Approximate values: calculated results with some random noise added.

For N migration by the vacancy mechanism in LiTaO3 (R3c, rhombohedral, on O's site, paired with a vacancy of O, charge +1), the upper limit on E_mig for 3D diffusion expected from approximate r²SCAN is 1.7 eV.
Applied to Cl migration by the interstitial mechanism in SnO (P4/nmm, tetragonal, charge -1), approximate r²SCAN gives the upper limit on E_mig for 3D diffusion as about 1.53 eV.
Checked the approximate r²SCAN upper limit on E_mig for 3D diffusion for Zn migration by the interstitial mechanism in La2O3 (P-3m1, hexagonal, charge 0) and got 2.02 eV.
Within the approximate r²SCAN approximation, the upper limit on E_mig for 3D diffusion for arsenic hopping between interstitial positions in monoclinic Ga₂O₃ (C2/m, β-phase, +3 charge state) takes the value 1.73 eV.
